Estimated by a model fitted to DFT

| formula | method | remark | work of separation [J/m²] |
|---|---|---|---|
| Li(110) coating on NbC(001) | ML-r2SCAN+rVV10 | this method has passed no lab check, and failed one on pairs that react | 1.7 |